All results below come from a machine-learned surrogate that estimates what the named method would give; none is a calculation or measurement. Some random noise has been added.

If ML-estimated HSE is used for the Bi-Cd pair (Bi(O)–Cd(Al)) in corundum (Al2O3), the resulting pair binding energy (neutral defects, positive if bound) is about 2.6 eV.
The short answer is that the ML-estimated HSE binding energy of the complex (positive = bound) for neutral pair from neutral constituents for a $\mathrm{Ag_{C}}$-$\mathrm{Zr_{C}}$ pair in diamond (C) is 1.1 eV.
Note on an arsenic–tungsten defect pair (As_Ca–Wᵢ) in fluorite calcium difluoride: E_bind (energy cost of separating the pair) for neutral defects with ML-estimated HSE is 3.3 eV.
We consider Br occupying one S site immediately neighbouring Ge occupying one Mo site in monolayer MoS₂, for which the ML-estimated HSE defect binding energy (pair and separate parts all uncharged, positive means bound) is 2.62 eV.
